Rough figures, taken from calculations and perturbed at random.

We consider an oxygen–nitrogen defect pair (O$_\text{i}$–N$_\text{i}$) in Si (silicon), for which the approximate DFT-HSE06 pairing energy (Fermi energy at the conduction band edge, positive means attraction) is 1.0 eV.
In the approximate HSE06 + spin-orbit coupling description of the P dopant occupying Si site 3 in plane 1 of an amorphous Ti$_{0.50}$Si$_{0.50}$ contact to Si (6 Ti and 2 Si nearest neighbors, sample 11), the shift in the Schottky barrier for electrons is about 0.0 eV.
Approximate HSE06 (Ansatz, unrelaxed, spin orbit: False) shift in the Schottky barrier for electrons for Sb replacing Si in atomic plane 1 of the interface between amorphous Ti$_{0.50}$Si$_{0.50}$ and Si (site 2, coordinated to 1 Ti and 4 Si, wide sample 9): 0.0 eV.
Using approximate r2SCAN+rVV10 with HSE06 band edges, we find that the Schottky barrier height for holes for monolayer TiS3 on Td-MoTe2 (remark: this method failed a lab check: a barrier's change between two contacts, against spectra) is 1.4 eV.
With approximate DFT-r2SCAN, the energy to transfer the dopant from the In$_{0.5}$Ga$_{0.5}$P interior to the interface for Cu as an interstitial at the interface of In0.5Al0.5P on In0.5Ga0.5P(001) (0.78×10¹⁴ per cm²) is -0.2 eV.
The approximate DFT-HSE06 data give the pairing energy (neutral defects, positive means attraction) for Al on Ge's site next to Al on Ge's site in rutile GeO2 (P42/mnm) as -0.10 eV.
The pairing energy (neutral defects, positive means attraction) obtained with approximate DFT-HSE06 for a hydrogen–beryllium defect pair (H$_\text{i}$–Be$_\text{B}$) in zinc-blende boron nitride is about 5.38 eV.
Property: (0/+1) level relative to the valence band maximum; system: a nitrogen–aluminum defect pair (N$_\text{O}$–Al$_\text{Zn}$) in ZnO (zinc oxide); approximate DFT-r2SCAN value: about 0.2 eV.
Property: lowest site segregation energy ΔE$_{seg}$; system: Mo solute in Pd at 500 K; approximate DFT-r2SCAN value: about -0.49 eV.
Turning to the 2D heterostructure HfSSe/Mo$_{x}$W$_{1-x}$Se$_{2}$ (x = 0.5) (remark: this method failed a lab check: barrier for holes), the approximate r2SCAN+rVV10 with HSE06 band edges band offset VBM(bottom layer) − VBM(top layer) amounts to 0.86 eV.
In the approximate r2SCAN+rVV10 description of monolayer SnS2 on graphite, the unrelaxed work of separation W$_{sep}$ is about 0.58 J/m^2.
The approximate DFT-HSE06 migration barrier for 3D diffusion for Na$_\text{i}$ migration in ordered zinc-blende GeSi (F$\bar{4}$3m, #216, q = +1) is 1.01 eV.
The short answer is that the approximate r2SCAN+rVV10 with HSE06 band edges band offset VBM(film) − VBM(substrate) for Pnna GeAsSe(001) on Fm-3m SnTe(100) is -2.16 eV.
Within approximate DFT-r2SCAN, the energy to transfer the dopant from the GaAs interior to the interface for Mn in place of Al or Ga at the interface of Al0.5Ga0.5As on GaAs(001) (1.56×10¹⁴ per cm²) comes to about -0.03 eV.
The pairing energy (neutral defects, positive means attraction) obtained with approximate DFT-HSE06 for a titanium–calcium defect pair (Ti$_\text{Al}$–Ca$_\text{Al}$) in sapphire (alumina) is 3.91 eV.
